| Crystal | Symmetry | Functional | Remark | Result |
|---|---|---|---|---|
| Zr$_{0.7}$Te$_{0.26}$As$_{0.04}$ glass | - | ML-r2SCAN+rVV10 | a learned potential made the glass | volumetric mass density 6.55 g/cm^3 |
| Ag6Te7P3 | P-3m1 | ML-r2SCAN+rVV10 | - | K$_{0}$ 41.4 GPa |
| Se$_{0.6}$Te$_{0.31}$Sb$_{0.06}$Ga$_{0.03}$ glass | - | ML-r2SCAN+D3 | a learned potential made the glass | energy of formation 0.02 eV atom⁻¹ |
| Al$_{2}$Ge$_{2}$O$_{7}$ | Fdd2 | ML-HSE06 | - | estimated electronic band gap 5.57 eV |
| U$_{2}$OsN$_{2}$ | I4/mmm | ML-r2SCAN | - | estimated electronic band gap 0.00 eV |
| amorphous Zn74W15Cd11 oxide | - | ML-r2SCAN+rVV10 | a learned potential made the glass | volumetric mass density 6.18 g/cm^3 |
| WC contact to CdZnTe$_{2}$(001) | - | ML-r2SCAN with HSE06 band edges | this method failed a lab check | Schottky barrier Φ$_{n}$ 0.75 eV |
| BiLaO$_{x}$ glass (Bi:La = 81:19) | - | ML-r2SCAN | a learned potential made the glass | ε$_{s}$ 23.5 |